According to ML-r²SCAN+rVV10, a (011̄5)-oriented surface of Sc₄CuTe₃ in R3̄m, No. 166 has an E_vac − EF of 3.33 eV.

At the ML-RPBE level, a (112)-oriented surface of W₃Tl in I4/mmm, No. 139 shows an OH adsorption energy (RPBE) of -1.01 eV.

According to ML-r²SCAN+rVV10, amorphous Al50Mg46Sb4 oxide (remark: a learned potential made the glass) has an elastic modulus of 135 GPa.

At the ML-r2SCAN level, a neutral Cu vacancy defect (Vac_Cu) in CuNbCO₅ in C2/m, No. 12 (Cu-rich) shows a defect formation enthalpy ΔHf of 0.11 eV.

According to ML-r2SCAN, CuAl₇W₁₂O₄₈ in P1, No. 1 has a modulus of rigidity (G) of 35.2 GPa.

According to ML-r2SCAN, TaV₂Mo₆ in P1̄, No. 2 has a bulk modulus K of 248 GPa.

According to ML-r2SCAN, a (110)-oriented surface of ScAsTe in P2₁3, No. 198 (from the bulk band edges) has an ionization potential of 5.22 eV.

At the ML-r²SCAN+rVV10 level, MgCoS₂ in I4̄2d, No. 122 shows a hole mass of 2.73 m₀.

According to ML-r2SCAN, Mg₃Zr₂ in P1, No. 1 has a formation energy from the elements of 0.02 eV atom⁻¹.

According to ML-r2SCAN, Sn4GeSe2 in I-42d has a predicted band gap of 0.00 eV.

At the ML-r²SCAN with hybrid band edges level, InGaAs₂ covered by amorphous Sc₀.₆Ca₀.₄O₁.₃ (remark: a learned potential made the glass; this method failed a lab check) shows a conduction band offset (insulator minus the semiconductor) of 2.77 eV.

At the ML-r²SCAN with HSE06 band edges level, Zr2Pd on 4H-SiC(000-1) (remark: this method failed a lab check) shows a φBn of 1.21 eV.